Estimates from a network trained on simulations for possibly hypothetical materials (not first-principles results):

ML-DFT (r2SCAN) run on Ba2(PO4)I (P21/c) finished: mean electron mass = 0.5 electron masses
ML-DFT (r2SCAN) run on Rb2(O2)F6 (P1) finished: bulk modulus = 15 GPa
ML-r2SCAN+rVV10 with HSE06 band edges run on face-centered cubic Rh (100) on a cubic CoO (100) substrate (remark: this method failed a lab check) finished: electron barrier = 2.3 eV
ML-DFT (r2SCAN) run on TiMo2Fe2Os4Zn2Sb (I4/mmm) finished: bulk modulus = 224 GPa
ML-DFT (r2SCAN) run on CaPd3Rh8 (R3m) finished: bulk modulus = 200 GPa
ML-DFT (r2SCAN) run on Sr3Ag8Au (R3m) finished: plasma frequency = 3.8 eV
ML-r2SCAN+rVV10 with HSE06 band edges run on B-type pentoxide-type Nb2O5 (110)–Tl (0001) interface finished: electron barrier = 0.9 eV
ML-DFT (r2SCAN) run on TlSrHfSbO6 (F-43m) finished: shear modulus = 104 GPa
ML-DFT (r2SCAN) run on Ba4PdAu2 (C2/m) finished: energy of formation = -0.6 eV per atom
ML-hybrid DFT (HSE06) run on SrC2O5 (Cm) finished: estimated band gap = 6.7 eV
ML-r2SCAN+U run on SrLaMnInO6 (Cm) finished: mean electron mass = 1.1 electron masses
ML-DFT (r2SCAN) run on Fe3Co5NiGe3 (I-4m2), Fe–Ge exchange defect, charge: 0 finished: energy to exchange two nearby atoms = 0.2 eV